Estimates, from a fitted model

compound | ML-estimated electron affinity E_A [eV]
cubic CH6OInBr3 (No. 221) is 3.1
AsF3 is 2.5
SnCBr3O2F5 is 4.7
Bi0.1Sb0.9Br3 is 3.7
CH6OInCl3 is 2.9
SnAg2SrSe4 is 4.3
Cs2Se is 0.47
InH5CBr3N2 is 3.5
Sn0.85Pt0.15O is 3.5
monoclinic Hg2H18C3Cl7N9 (No. 15) is 3.5
La4BaTeS6 is 3.1
PbRbF3 is 2.2
Zn0.36Ge1.64N2 is 3.7
KRb3Al3F13 is -0.46
Ne0.98Ti0.02 is -0.35
SeO is 4.1
CH6NPbS3 is 3.2